Machine-learning estimates, not calculations

With estimated HSE, we obtain for interstitial Mn next to interstitial N in diamond cubic Si (Fd-3m) a binding energy (positive if they attract) (Fermi level at the conduction band's bottom) of 2.19 eV.
Calculations on a defect pair of a Ge substitutional on Zr and a N interstitial defect in m-zirconium dioxide with ML-predicted HSE yield a binding energy (positive if they attract) (Ge_Zr(0) + N_i(+3) → Ge_Zr–N_i(+3)) of 1.43 eV.